Machine-learning estimates, not calculations

3C-carborundum, B-Zn pair (BSi–ZnC)
functional: ML-estimated DFT-HSE06
remark: shallow levels aren't counted
(−/0) defect level above the top of the valence band: 1.26 eV

monoclinic HfO2 in P21/c, Be on Hf's site next to Zr on Hf's site
functional: ML-DFT-HSE06
remark: shallow levels aren't counted
(+/2+) defect level above the top of the valence band: 0.17 eV